Estimates for ideal, clean interfaces

Pm-3m RuAl(110) on R-3m KYS2(0001) / surrogate r²SCAN+rVV10 (remark: this method failed a lab check: work of separation) / ideal work of separation: 0.36 J m⁻²
Fm$\bar{3}$m HoS(100) grown on P2$_1$/c Bi$_2$O$_3$(10$\bar{1}$) / surrogate r²SCAN+rVV10 (remark: this method failed a lab check: work of separation) / ideal work of separation: 1.31 J m⁻²
Pnma Co$_2$Si(100) grown on I$\bar{4}$2d CuGaS$_2$(103) / surrogate r²SCAN+rVV10 (remark: this method failed a lab check: work of separation) / ideal work of separation: 2.34 J m⁻²
P-3m1 Ta2C(0001) on I4/mmm La2O2Te(103) / surrogate r²SCAN+rVV10 (remark: this method failed a lab check: work of separation) / ideal work of separation: 1.74 J m⁻²
Pm$\bar{3}$m RbCaF$_3$(110) grown on P2$_1$/c Ba$_2$Bi$_2$O$_5$(100) / surrogate r²SCAN+rVV10 / ideal work of separation: 0.62 J m⁻²
P4/mmm TiAl(001) grown on P4mm BaTiO$_3$(100) / surrogate r²SCAN+rVV10 (remark: this method failed a lab check: work of separation) / ideal work of separation: 4.09 J m⁻²
Pnma Cs$_2$S(100) grown on Cmcm MgTi$_2$O$_5$(110) / surrogate r²SCAN+rVV10 / ideal work of separation: 0.46 J m⁻²
P6$_3$mc CdBr$_2$(0001) [4H polytype] grown on Pnma SrGd$_2$O$_4$(001) / surrogate r²SCAN+rVV10 / ideal work of separation: 0.27 J m⁻²